A fitted model's guesses for possibly hypothetical materials:

With ML-r2SCAN, we obtain for triclinic TlAsTeO5 in No. 2 a Frohlich coupling strength for holes of 6.1.

Calculations on BaHCl in P4/nmm with ML-r2SCAN yield a Frohlich coupling strength for holes of 4.6.

Calculations on BaPtWS8 in P-1 with ML-r²SCAN+rVV10 and r²SCAN yield a Frohlich coupling strength for holes of 1.80.

Calculations on orthorhombic TbYN2 in No. 28 with ML-r2SCAN yield a Frohlich coupling strength for holes of 1.10.